Estimates, from a fitted model

# ML-estimated bulk modulus [GPa]; ML-estimated Debye temperature [kelvin]
YSeO3 90 370
Ge3O12Sc4 160 580
cubic CuO4V2 (Fd-3m) 180 490
P3Ta2 180 420
Fe3Ge3O11Si 120 500
Ir0.67Re0.33 360 430
CaH2O5S 47 410
NdO10Y5Zn 140 450
MnSi3 140 730
monoclinic As2CeO8Tl2 (P21/c) 51 240
LuO8Rb3V2 48 300
Ti0.7Ca0.3O2 140 590
Sr0.98Ca0.02TiO3 170 520
CeB5.89N0.31 190 710
FeCuPb2Se3S 42 170
Al0.768B0.032Co6.32W0.88 210 450
AsErO4 140 440
Mn3Nb3Si8 180 600
Fe1.02Te0.9Se0.1 35 200
Ru6Ga0.5Al0.5SiC4 250 450
BiCrEuO7Pr 100 310
BaAl2Se4 32 230
EuPd3B0.384Si0.096 130 220
Mn0.2Co0.8 150 440